Machine-learning estimates, not calculations

Q: What does ML-estimated hybrid DFT (HSE06) give for a nearest-neighbor Al_Ge–Mg_Ge pair in alpha-quartz germanium dioxide?
A: The binding energy Eb (positive = bound) for (Al_Ge-Mg_Ge)⁺ formed from Al_Ge⁰ + Mg_Ge⁺ is 1.68 eV.

Q: What does ML-predicted hybrid DFT (HSE06) give for a nearest-neighbor N_O–Cᵢ pair in quartz (silica) (space group P3₂21, #154) (remark: shallow levels aren't counted)?
A: The transition level ε(-/3-) measured from the VBM is 6.99 eV.